formula & symmetry & case & functional & result \\
\hline
orthorhombic BiCu2O2(AsO4) & No. 63 & (100) surface & an ML model of the study of adsorption in HSE06 (starting from r2SCAN's structures) & HSE06 adsorption energy of OH 1.83 eV \\
tetragonal MgZr2In & No. 99 & (001) surface & an ML model of the study of adsorption in HSE06+D4 (starting from r2SCAN's structures) & H2O adsorption energy (HSE06+D4) -0.69 eV \\
cubic Zr2Ni6Ag & No. 221 & (100) surface & ML-r²SCAN & r2SCAN-calculated hydrogen adsorption energy ΔE_H -0.89 eV \\
Sr3In2NiAs4Au4 & Pm & (010) surface & an ML model of the study of adsorption in HSE06 (starting from r2SCAN's structures) & HSE06 adsorption energy of OH -0.68 eV \\
RbAg4Pd8 & I4/mmm & (110) surface & ML-RPBE & Ead of H using RPBE -0.45 eV \\
orthorhombic Gd2Rh6W2C3 & No. 28 & (100) surface & ML-RPBE & adsorption energy of OH calculated with the RPBE functional -1.21 eV \\
Ca2Ni2P & C2/c & (100) surface & ML-r²SCAN & r2SCAN-calculated oxygen adsorption energy ΔE_O -1.99 eV \\
hexagonal TbNb6Sn6 & No. 191 & (0001) surface & ML-RPBE & Ead of N using RPBE -1.68 eV \\
monoclinic Ti3Al7 & No. 12 & (111) surface & ML-RPBE & Ead of H using RPBE -0.54 eV \\
monoclinic Ga3Te4 & No. 12 & (100) surface & ML-RPBE & Ead of H using RPBE 0.71 eV \\
monoclinic V2InGe2Mo4 & No. 12 & (100) surface & ML-RPBE & adsorption energy of CO calculated with the RPBE functional -1.40 eV \\
cubic Dy4MgRh & No. 216 & (221) surface & ML-RPBE & Ead of H using RPBE -0.92 eV \\
tetragonal ThAu2InTl & No. 129 & (112) surface & ML-RPBE & Ead of H using RPBE -0.21 eV \\
monoclinic PrSb3O9 & No. 11 & (10-2) surface & an ML model of the study of adsorption in HSE06 (starting from r2SCAN+U's structures) & HSE06 adsorption energy of H2O -1.26 eV \\
Th2Mg3Cd & P63/mmc & (10-12) surface & ML-RPBE & adsorption energy of OH calculated with the RPBE functional -1.92 eV \\
orthorhombic Ni3Mg13 & No. 38 & (010) surface & ML-RPBE & Ead of O using RPBE -1.84 eV \\
Al2MoRu & Fm-3m & (110) surface & ML-RPBE & Ead of H using RPBE -0.51 eV \\
tetragonal Ra2TaO4 & No. 139 & (001) surface & ML-r²SCAN & r2SCAN-calculated oxygen adsorption energy ΔE_O -0.51 eV \\
tetragonal BaPdAuGa2 & No. 129 & (101) surface & ML-RPBE & Ead of Cl using RPBE -1.85 eV \\
trigonal Co9Ni2As26 & No. 164 & (01-12) surface & ML-RPBE & adsorption energy of CH3 calculated with the RPBE functional 0.74 eV \\
NbRhIrPt & Pmmm & (112) surface & ML-RPBE & Ead of C using RPBE 1.88 eV \\
orthorhombic ZrAuZn4 & No. 51 & (001) surface & ML-RPBE & Ead of O using RPBE -1.41 eV \\
cubic LaCo2 & No. 227 & (111) surface & an ML model of the study of adsorption in HSE06+D4 (starting from r2SCAN's structures) & HSE06-D4 Ead of O -1.88 eV \\
tetragonal CuIn3Sb2Te2 & No. 115 & (001) surface & an ML model of the study of adsorption in HSE06+D4 (starting from r2SCAN+rVV10's structures) & HSE06-D4 Ead of S 0.90 eV \\